Estimates, from a fitted model

Columns: ML-estimated elastic constant C12 [GPa]; ML-estimated atomic volume Ω [Å³/atom]; ML-estimated Debye temperature [kelvins]
Ni2O = 140 10.00 391
Sc2Ni0.6Ir0.4Zn = 82 17.61 317
Zn0.74Fe0.108Cd0.072Mg0.08Al1.99O4 = 172 9.65 724
Ag0.99Au0.01 = 92 17.05 224
AgNi3 = 128 12.39 344
MnSn = 34.2 18.71 295
Hf0.08Zr0.92C0.87 = 96 13.55 656
Ca0.2Er3.8Mn0.67Ga12 = 47.0 18.45 303
Im-3m Mo0.91Fe0.09 = 159 15.21 444
HfS = 117 17.12 342
Fe2O = 105 11.04 356
Hg2Al = 53 20.6 125
AgCdF3 = 58 14.23 249
Mo0.3Re0.7Cl2.87 = 9.5 25.2 150
MgS0.96Te0.04 = 43.7 18.26 506
La1.43Y0.57O3 = 97 17.13 376
Nb0.19Mo0.81 = 158 15.92 424
Co1.98Pt6.02 = 205 14.10 278
Cl3KZn = 12.6 26.3 200
P2_13 Zr(WS4)2 = 30.2 26.7 220
Co0.19Ni0.81 = 152 10.92 461
TlNbSe4 = 18.5 26.5 158
P6_3/mmc PdC = 176 11.44 348
HoNi2CO2 = 120 11.33 384